Approximate values: calculated results with some random noise added.

For the GaAs₁₋ₓSbₓ (x = 0.3125)/Al₀.₀₆₂₅Ga₀.₉₃₇₅As₀.₁₈₇₅Sb₀.₈₁₂₅ heterojunction (substrate: InP(001)), the conduction band offset ΔE_c (positive if lower in GaAs₀.₆₈₇₅Sb₀.₃₁₂₅) expected from approximate HSE06 + SOC is about 0.55 eV.
Method: approximate hybrid DFT (HSE06); property: interfacial segregation energy relative to bulk Al₀.₅Ga₀.₅As; structure: P in place of As at the interface of Al0.5Ga0.5As on GaAs(001) (1.56×10¹⁴ per cm²); value: 0.06 eV.
Within approximate DFT (r2SCAN), the energy barrier for migration in at least the [1 1 1] direction for C migration by the vacancy mechanism in In2O3 (Ia-3, bixbyite, on O's site, paired with a vacancy of O, charge 0) (remark: r2SCAN's barrier changed by -0.36 eV from the smaller supercell to the larger, so it may not be converged in the cell's size) comes to 1.91 eV.
Using approximate DFT (r2SCAN), we find that the upper bound on the 3D migration barrier for Pᵢ migration in β-Ga₂O₃ (+5 charge state) (remark: In r2SCAN a form with the displaced host atom further from the guest, or the host further rearranged, lies up to 0.2 eV below the lowest compact form) is about 3.38 eV.
Approximate r2SCAN (Ansatz, unrelaxed, k points: 4) | the boron impurity occupying silicon site 2 in plane 3, surrounded by 4 Si, at an amorphous Ti₀.₅₀Si₀.₅₀ contact on silicon (sample 26) | E_seg (bulk → site) | -0.7 eV
In the approximate hybrid DFT (HSE06) description of a Si–C defect pair (Si(Al)–C(Al)) in alpha-Al₂O₃ (R3̄c), the (2+/+) thermodynamic transition level above the valence band edge is about 4.33 eV.
Note on vanadium in Ru at 800 K: ΔE_seg (deepest site) with approximate DFT (r2SCAN) is -0.2 eV.
Q: What is the approximate HSE06 + SOC conduction band offset ΔE_c (positive if lower in AlAs₀.₂₅P₀.₇₅) for the AlAs₁₋ₓPₓ (x = 0.75)/GaP heterojunction (substrate: GaP(001))? A: about 0.65 eV.
Method: approximate r2SCAN+rVV10; property: W_sep; structure: P63mc ZnS(0001)A on P41212 TeO2(110); value: about 1.9 J/m2.
